# Approximate values from a learned model for real and hypothetical materials (not simulated directly)

* 2L-Ta2PdTe6: ML-r2SCAN+rVV10 (remark: this method failed a lab check) work of separation 0.35 J/m2
* 2L-SrHI: ML-r2SCAN+rVV10 (remark: this method failed a lab check) work of separation 0.25 J/m2
* 2L-ScOCl: ML-r2SCAN+rVV10 (remark: this method failed a lab check) work of separation 0.21 J/m2
* bilayer MgZrBr6: ML-r2SCAN+rVV10 (remark: this method failed a lab check) work of separation 0.20 J/m2
* 2L-TaPd2TeSe: ML-r2SCAN+rVV10 (remark: this method failed a lab check) work of separation 0.38 J/m2
* 2L-TaOTe2: ML-r2SCAN+rVV10 (remark: this method failed a lab check) work of separation 0.35 J/m2
* bilayer Ti2PS2: ML-r2SCAN+rVV10 (remark: this method failed a lab check) work of separation 0.37 J/m2
* 2L-Ta4Co2ReSe12: ML-r2SCAN+rVV10 (remark: this method failed a lab check) work of separation 0.34 J/m2
* 2L-K2Pt(OH)6: ML-r2SCAN+rVV10 (remark: this method failed a lab check) work of separation 0.56 J/m2
* 2L-FeBr2: ML-r2SCAN+rVV10 (remark: this method failed a lab check) work of separation 0.21 J/m2
* 2L-CaI2: ML-r2SCAN+rVV10 (remark: this method failed a lab check) work of separation 0.16 J/m2
* bilayer Li3TeO3(OH): ML-r2SCAN+rVV10 (remark: this method failed a lab check) work of separation 0.29 J/m2
* 2L-PI3: ML-r2SCAN+rVV10 (remark: this method failed a lab check) work of separation 0.20 J/m2
* 2L-YAgP2Se6: ML-r2SCAN+rVV10 (remark: this method failed a lab check) work of separation 0.25 J/m2
* bilayer Nb2CuTe4: ML-r2SCAN+rVV10 (remark: this method failed a lab check) work of separation 0.41 J/m2
* 2L-NbSe4I: ML-r2SCAN+rVV10 (remark: this method failed a lab check) work of separation 0.27 J/m2
* 2L-CrO3: ML-r2SCAN+rVV10 (remark: this method failed a lab check) work of separation 0.28 J/m2
* 2L-MoNiTe4: ML-r2SCAN+rVV10 (remark: this method failed a lab check) work of separation 0.38 J/m2
* 2L-YS3: ML-r2SCAN+rVV10 (remark: this method failed a lab check) work of separation 0.33 J/m2
* 2L-La2PI2: ML-r2SCAN+rVV10 (remark: this method failed a lab check) work of separation 0.21 J/m2
* bilayer CoNiSe4: ML-r2SCAN+rVV10 (remark: this method failed a lab check) work of separation 0.69 J/m2
* 2L-CuTlP2Te6: ML-r2SCAN+rVV10 (remark: this method failed a lab check) work of separation 0.32 J/m2
* 2L-Ta2CuS4: ML-r2SCAN+rVV10 (remark: this method failed a lab check) work of separation 0.40 J/m2
* 2L-NiBr2: ML-r2SCAN+rVV10 (remark: this method failed a lab check) work of separation 0.22 J/m2
* 2L-TaRhS4: ML-r2SCAN+rVV10 (remark: this method failed a lab check) work of separation 0.33 J/m2
* 2L-CrSe: ML-r2SCAN+rVV10 (remark: this method failed a lab check) work of separation 0.41 J/m2
* 2L-HfNCl: ML-r2SCAN+rVV10 (remark: this method failed a lab check) work of separation 0.25 J/m2
* 2L-SrBr2O4: ML-r2SCAN+rVV10 (remark: this method failed a lab check) work of separation 0.37 J/m2
* bilayer TiTeS: ML-r2SCAN+rVV10 (remark: this method failed a lab check) work of separation 0.32 J/m2
* bilayer NaSnPSe3Cl(SeH): ML-r2SCAN+rVV10 (remark: this method failed a lab check) work of separation 0.26 J/m2
* 2L-CuTe2Cl: ML-r2SCAN+rVV10 (remark: this method failed a lab check) work of separation 0.33 J/m2
* 2L-VOCl2: ML-r2SCAN+rVV10 (remark: this method failed a lab check) work of separation 0.21 J/m2